Approximate values from a learned model (not first-principles results):

Lu<sub>2</sub>ZrO<sub>5</sub> (space group No. 63), H<sub>i</sub>, optimal growth conditions for forming the defect / ML-r2SCAN with HSE06 band edges (remark: further charges may be stable) / formation energy with Fermi level in mid gap 0.8 eV
Sr3MgSb2O9 (space group P63/mmc), Sb on Mg's site, in the growth that favours it most / ML-r2SCAN with HSE06 band edges (remark: further charges may be stable) / formation energy with Fermi level in mid gap 0.1 eV
BaBe<sub>2</sub>Si<sub>2</sub>O<sub>7</sub> (space group No. 31), In<sub>Be</sub>, optimal growth conditions for forming the defect / ML-r2SCAN with HSE06 band edges (remark: further charges may be stable) / formation energy with Fermi level in mid gap 1.7 eV
Sr<sub>2</sub>ZnP<sub>2</sub> (space group No. 72), Ga<sub>i</sub>, optimal growth conditions for forming the defect / ML-r2SCAN+rVV10 with HSE06 band edges (remark: further charges may be stable) / formation energy with Fermi level in mid gap 2.2 eV
LaCsO<sub>2</sub> (space group No. 194), Zr<sub>La</sub>, optimal growth conditions for forming the defect / ML-r2SCAN with HSE06 band edges (remark: further charges may be stable) / formation energy with Fermi level in mid gap -0.1 eV
Sc<sub>2</sub>CF<sub>2</sub> (space group No. 164), S<sub>F</sub>, optimal growth conditions for forming the defect / ML-r2SCAN+rVV10 with HSE06 band edges (remark: further charges may be stable) / formation energy with Fermi level in mid gap 2.4 eV
InO (space group No. 139), C<sub>O</sub>, optimal growth conditions for forming the defect / ML-r2SCAN with HSE06 band edges (remark: further charges may be stable) / formation energy with Fermi level in mid gap 4.4 eV
antifluorite Li<sub>2</sub>O, H<sub>i</sub>, optimal growth conditions for forming the defect / ML-r2SCAN with HSE06 band edges (remark: further charges may be stable) / formation energy with Fermi level in mid gap 2.4 eV
Y<sub>3</sub>InO<sub>6</sub> (space group No. 148), H<sub>i</sub> / an ML model of the study of a defect (r2SCAN, against HSE06's band edges) (remark: further charges may be stable) / defect's formation energy in mid-gap, under the growth that favours it 0.9 eV
ordered Ge<sub>0.5</sub>Si<sub>0.5</sub>S<sub>2</sub> (space group No. 82), B<sub>Ge</sub>, optimal growth conditions for forming the defect / ML-r2SCAN with HSE06 band edges (remark: further charges may be stable) / formation energy with Fermi level in mid gap 0.6 eV
Sc<sub>3</sub>TiRh<sub>4</sub>SbTe<sub>3</sub> (space group No. 215), Ir<sub>i</sub> / an ML model of the study of a defect (r2SCAN+rVV10, against HSE06's band edges) (remark: further charges may be stable) / defect's formation energy in mid-gap, under the growth that favours it 3.0 eV
PbCu2Se2 (space group C2/c), As on Se's site / an ML model of the study of a defect (r2SCAN, against HSE06's band edges) (remark: further charges may be stable) / defect's formation energy in mid-gap, under the growth that favours it 0.4 eV
Ca3SnO (space group Pm-3m), Br on O's site, in the growth that favours it most / ML-r2SCAN+rVV10 with HSE06 band edges (remark: further charges may be stable) / formation energy with Fermi level in mid gap 1.8 eV
Cu2InAlTe4 (space group I-4), Br on Te's site, in the growth that favours it most / ML-r2SCAN+rVV10 with HSE06 band edges (remark: further charges may be stable) / formation energy with Fermi level in mid gap 1.3 eV
SrSiO<sub>3</sub> (space group No. 15), Se<sub>i</sub> / an ML model of the study of a defect (r2SCAN, against HSE06's band edges) (remark: further charges may be stable) / defect's formation energy in mid-gap, under the growth that favours it 3.1 eV
Y<sub>3</sub>TaAg<sub>4</sub>WS<sub>3</sub>O<sub>9</sub> (space group No. 4), Y<sub>S</sub>, optimal growth conditions for forming the defect / ML-r2SCAN with HSE06 band edges (remark: further charges may be stable) / formation energy with Fermi level in mid gap 4.8 eV
Bi<sub>6</sub>ZnO<sub>7</sub>(SiO<sub>4</sub>)<sub>2</sub> (space group No. 5), Bi<sub>i</sub>, optimal growth conditions for forming the defect / ML-r2SCAN with HSE06 band edges (remark: further charges may be stable) / formation energy with Fermi level in mid gap 2.2 eV
Ag3Cu3P2S8 (space group P1), Sr on Ag's site / an ML model of the study of a defect (r2SCAN, against HSE06's band edges) (remark: further charges may be stable) / defect's formation energy in mid-gap, under the growth that favours it 1.8 eV
MgCd3Te4 (space group Amm2), F on Te's site / an ML model of the study of a defect (r2SCAN+rVV10, against HSE06's band edges, with one trapped carrier's self-interaction removed) (remark: further charges may be stable) / defect's formation energy in mid-gap, under the growth that favours it 1.8 eV
OsMo<sub>2</sub>Te<sub>4</sub> (space group No. 2), v<sub>Os</sub>, optimal growth conditions for forming the defect / ML-r2SCAN with HSE06 band edges (remark: further charges may be stable) / formation energy with Fermi level in mid gap 2.0 eV
KCdBr<sub>3</sub> (space group No. 194), Br<sub>i</sub>, optimal growth conditions for forming the defect / ML-r2SCAN+rVV10 with HSE06 band edges (remark: further charges may be stable) / formation energy with Fermi level in mid gap 1.9 eV
orthorhombic Zn2GaPS2 (space group Cmc21), antisite Ga on the P sublattice (Ga(P)), in the growth regime where the defect forms most readily / ML-r2SCAN+rVV10 with HSE06 band edges (remark: further charges may be stable) / formation energy with Fermi level in mid gap 2.0 eV
GaCrTe<sub>3</sub> (space group No. 62), N<sub>Te</sub> / an ML model of the study of a defect (r2SCAN+rVV10, against HSE06's band edges) (remark: further charges may be stable) / defect's formation energy in mid-gap, under the growth that favours it 2.1 eV
La(SeO<sub>3</sub>)Cl (space group No. 62), v<sub>La</sub>, optimal growth conditions for forming the defect / ML-r2SCAN with HSE06 band edges (remark: further charges may be stable) / formation energy with Fermi level in mid gap 1.9 eV
LaIn<sub>3</sub>Se<sub>4</sub> (space group No. 9), Se<sub>La</sub>, optimal growth conditions for forming the defect / ML-r2SCAN+rVV10 with HSE06 band edges (remark: further charges may be stable) / formation energy with Fermi level in mid gap 1.5 eV
Ca<sub>9</sub>As<sub>2</sub>S<sub>6</sub> (space group No. 62), F<sub>S</sub>, optimal growth conditions for forming the defect / ML-r2SCAN with HSE06 band edges (remark: further charges may be stable) / formation energy with Fermi level in mid gap 0.5 eV
AgBS<sub>2</sub> (space group No. 122), Au<sub>B</sub> / an ML model of the study of a defect (r2SCAN, against HSE06's band edges) (remark: further charges may be stable) / defect's formation energy in mid-gap, under the growth that favours it 1.7 eV
Ag2CdGeSSe3 (space group Cm), B on S's site, in the growth that favours it most / ML-r2SCAN+rVV10 with HSE06 band edges (remark: further charges may be stable) / formation energy with Fermi level in mid gap 3.0 eV
Sr6Y2Ga4O15 (space group C2), Mg on Y's site, in the growth that favours it most / ML-r2SCAN with HSE06 band edges (remark: further charges may be stable) / formation energy with Fermi level in mid gap 0.0 eV
BiPS<sub>4</sub> (space group No. 73), Pb<sub>Bi</sub>, optimal growth conditions for forming the defect / ML-r2SCAN+rVV10 with HSE06 band edges (remark: further charges may be stable) / formation energy with Fermi level in mid gap 0.2 eV
Ba3CuRu2O9 (space group P21/m), F on O's site, in the growth that favours it most / ML-r2SCAN with HSE06 band edges (remark: further charges may be stable) / formation energy with Fermi level in mid gap 0.4 eV
Sc2O3 (space group R-3c), interstitial F / an ML model of the study of a defect (r2SCAN, against HSE06's band edges) (remark: further charges may be stable) / defect's formation energy in mid-gap, under the growth that favours it 1.1 eV